Estimates, from a fitted model

For each compound: ML-estimated thermal conductivity [W/(m K)]; ML-estimated θ_D [kelvin]
Ni<sub>0.1</sub>Al<sub>0.9</sub> = 69 468
Bi<sub>2</sub>Cs<sub>3</sub>I<sub>6</sub>Br<sub>3</sub> = 0.201 111
DyCuSb = 7.1 287
Ho6ZrS11 = 1.15 300
BaSiBi<sub>4</sub>Te<sub>9</sub> = 0.53 151
Ga<sub>3</sub>LuCa<sub>2</sub>S<sub>8</sub> = 1.32 282
Bi<sub>2</sub>Sc<sub>2</sub>Nd<sub>2</sub>O<sub>9</sub> = 1.58 369
BiNbPd = 3.79 184
LiEr<sub>0.01</sub>Au<sub>0.99</sub>F<sub>4</sub> = 1.55 224
Ni<sub>6</sub>Mn<sub>3</sub>Si<sub>2</sub> = 14.1 392
Er2Pt3Si4 = 15.0 301
ZnNiP = 21.5 362
RbSiP2O7F = 1.91 458
Ag<sub>8</sub>Cr<sub>3</sub>CsS<sub>9</sub> = 0.318 174
AuYS = 3.61 242
MgY<sub>2</sub>Si<sub>2</sub> = 15.7 448